However they are worded, all statements below give machine-learned estimates of the named method's results, not calculations or measurements. Some random noise has been added.

Entry for the Pt_Ce substitutional defect immediately neighbouring In occupying one Ce site in CeO2 (Fm-3m) (remark: all defects neutral): estimated HSE06 binding energy = 0.4 eV.
Q: What is the estimated r2SCAN energy of segregation (dopant at the optimal interface site minus dopant in the semiconductor) for an interface between IrSn and Si(001) containing an extra Cr atom between lattice sites (remark: an idealized interface)? A: -1.3 eV.
Note on the Ge-on-Si substitution sitting between the CrGe film and the Si(111) surface (remark: an idealized interface): energy of segregation (dopant at the optimal interface site minus dopant in the semiconductor) with estimated r2SCAN is -0.2 eV.
The estimated r2SCAN number for the segregation energy per dopant atom of the Ru_i defect sitting between the IrSi film and the Si(110) surface (remark: an idealized interface) is -2.12 eV.
The estimated HSE06 prediction for the pairing energy (isolated neutral defects minus neutral pair, positive if bound) of a single O vacancy in GeO2 (P42/mnm) after capturing a single Zn interstitial is about 1.6 eV.
Note that the estimated r2SCAN relaxed work of separation (impurity left on the energetically preferred surface) for RuAl(110)/W-ended tungsten carbide-type WC(0001) with 8.9e14 H atoms per square centimetre between film and substrate (remark: not checked against measurements) is 3.3 J/m2.
Density functional theory with estimated HSE06 puts the interstitial trapping energy for a cluster of four Te substituted next to a vacancy in Si after capturing one N atom in an interstitial position (remark: all defects neutral) at 1.4 eV.
This section concerns the Mo(110)/Mo2C(101) (ζ-Fe2N structure) stack with F at a dose of 3.5e14 cm^-2 between the layers (remark: not checked against measurements), whose relaxed work of separation (impurity left on the energetically preferred surface) in estimated r2SCAN is about 2.44 J/m².
Note that the estimated r2SCAN segregation energy per dopant atom for a single Li interstitial at the interface of ScPt3 on Si(001) (remark: an idealized interface) is about -1.0 eV.
The estimated r2SCAN+rVV10 functional places the relaxed film-substrate work of separation for Rh(111) bonded to LiTaO3(10-10) (lithium niobate structure) with 4.3 Mg atoms per square nanometre in between (remark: this method failed a lab check: a work of adhesion's change between two substrates) at about 1.92 J/m².
Note on B at an interstitial site attached to a complex of one vacancy and two Te on adjoining lattice sites in Si: interstitial binding energy (relative to the existing neutral cluster and a distant neutral interstitial, positive if bound) with estimated HSE06 is 4.2 eV.
Modelling an interstitial Cu atom at the interface between amorphous Al0.6Si0.4O1.7 and Si(001) (remark: an idealized interface; a learned potential made the glass) with estimated r2SCAN, one finds that the segregation energy (minimum dopant energy over interface sites minus its energy within the semiconductor) is about 0.2 eV.
Our estimated r2SCAN+rVV10 estimate of the relaxed separation energy per unit area for a film of NiAl(110) on molybdenum disilicide-type MoSi2(001) with 13.0 F atoms per square nanometre at the interface (remark: this method has passed no lab check, and failed one on pairs that react) is 1.1 J/m2.
In estimated r2SCAN, the work of separation after relaxation associated with a film of TiN(001) on zinc blende-type SiC(110) with Cl at 1/4 monolayer coverage at the interface (remark: not checked against measurements) is 0.6 J/m2.
The estimated HSE06 functional places the defect-pair binding energy for the 1NN complex of one Ti atom in an interstitial position with one Be atom in place of a host Ga atom in crystalline InGaZnO4, with Ga and Zn ordered in rows (remark: all defects neutral) at 4.84 eV.
Q: What is the estimated r2SCAN+rVV10 interfacial work of separation (both surfaces relaxed, impurity retained by the one that binds it more strongly) for Cu(111) on B-ended MgB2(10-14) (aluminium diboride structure) with 0.67 ML of Cl between them (remark: this method has passed no lab check, and failed one on pairs that react)? A: 0.63 J/m2.
Going by estimated HSE06, the pairing energy (isolated neutral defects minus neutral pair, positive if bound) for interstitial Pd immediately neighbouring the Sn-on-Zr substitution in ZrO2 (P21/c) should be 0.3 eV.
For a system consisting of As occupying one Zn site as a nearest neighbour of a single Hf interstitial in zinc-blende ZnSe, the estimated HSE06 pair binding strength (energy by which the neutral pair lies below its separate neutral constituents) is 2.9 eV.
